| Crystal | Space group | System | Functional | Remark | Result |
|---|---|---|---|---|---|
| In<sub>0.125</sub>Al<sub>0.875</sub>As<sub>0.75</sub>P<sub>0.25</sub>/gallium arsenide interface (substrate: GaAs(110)) | - | - | ML-HSE06 + spin-orbit coupling | this method failed a lab check | electron barrier from the first layer into the second -0.06 eV |
| Li<sub>3</sub>B<sub>7</sub>O<sub>12</sub> | P-1 | - | ML-r²SCAN, quasi-harmonic to first order | - | mean linear thermal expansion at 300 K by r2SCAN 11.0 10⁻⁶/K |
| film of platinum (111) on lithium metasilicate (100) (lithium metasilicate structure) | - | - | ML-r²SCAN+rVV10 with HSE06 band edges | - | electron barrier 4.50 eV |
| La<sub>8</sub>CuAu<sub>2</sub> | C2/m | (001) facet | ML-r2SCAN | - | work function 2.79 eV |
| RbTbCdTe<sub>3</sub> | Cmcm | - | ML-r²SCAN and r²SCAN+rVV10 | - | static permittivity 12.2 |
| PdGeTe | Pca2<sub>1</sub> | - | ML-GW (G0W0 from r²SCAN) | - | predicted band gap 0.24 eV |
| BaAgSb (10-10) (P6<sub>3</sub>/mmc)/beryllium silicon nitride (010) (Pna2<sub>1</sub>) stack | - | - | ML-r²SCAN+rVV10 with HSE06 band edges | - | valence offset (film less substrate) 3.41 eV |
| gold (111) (Fm-3m)/RbLaO<sub>2</sub> (10-14) (R-3m) interface | - | - | ML-r²SCAN+rVV10 | this method failed a lab check | work of separation 0.79 J/m² |
| ZrW<sub>3</sub>C<sub>3</sub> | Pm-3m | - | ML-PBEsol | - | bulk modulus 335 GPa |
| a-Se<sub>45</sub>Sb<sub>25</sub>Ge<sub>24</sub>Ag<sub>6</sub> | - | - | ML-r²SCAN+rVV10 | a learned potential made the glass | density 5.34 g/cm³ |
| Hf<sub>3</sub>OSe | Fddd | - | ML-PBEsol | - | predicted band gap 0.00 eV |
| ScCoPdSn | F-43m | - | ML-r2SCAN | - | shear modulus 61 GPa |
| Ti<sub>2</sub>Mn<sub>2</sub>CoGeO<sub>10</sub> | P2<sub>1</sub>/m | - | ML-r²SCAN+U | - | predicted band gap 1.04 eV |
| LaNbO<sub>4</sub> | Pnc2 | Cl<sub>O</sub> defect | ML-r²SCAN with HSE06 band edges | further charges may be stable | transition level above valence band (+1/0) 3.97 eV |
| calcium (110) (Fm-3m) deposited on copper gallium sulfide (110) (I-42d) | - | - | ML-r²SCAN+rVV10 with HSE06 band edges | this method failed a lab check | electron barrier 0.63 eV |
| Ca3Zn3Se2O12 | Ia-3d | at 300 K | ML-r2SCAN | - | isotopically pure lattice thermal conductivity 6.4 W/(m K) |
| a-Sb<sub>77</sub>S<sub>23</sub> | - | - | ML-r2SCAN | a learned potential made the glass | static dielectric constant 39.5 |
| 1L WSi<sub>2</sub>N<sub>4</sub> contacted by tungsten disilicide (110) | - | - | ML-r²SCAN+rVV10 with HSE06 band edges | this method failed a lab check | electron barrier 0.98 eV |
| In<sub>0.25</sub>Al<sub>0.75</sub>As<sub>0.125</sub>Sb<sub>0.875</sub>/InAs<sub>1−x</sub>P<sub>x</sub> (x = 0.375) interface (substrate: GaSb(001)) | - | - | ML-HSE06 + spin-orbit coupling | this method failed a lab check | electron barrier from the first layer into the second -1.25 eV |
| Li<sub>6</sub>TaSb<sub>17</sub>O<sub>48</sub> | P1 | - | ML-HSE06 | - | predicted band gap 3.03 eV |
| Nb | - | isolated Ir solute atom | ML-r2SCAN | - | heat of solution from its element -1.84 eV |
| Cs5PaNbS4Br9 | Ama2 | - | ML-r²SCAN and r²SCAN+rVV10 | - | static permittivity 6.32 |
| Ni<sub>6</sub>RhGe | P-6m2 | (10-10) facet | ML-RPBE | - | adsorption energy of C by RPBE 1.88 eV |
| Sb3H14C3N2O9 | R3 | - | ML-r²SCAN+rVV10 | - | mean electron mass 2.9 electron masses |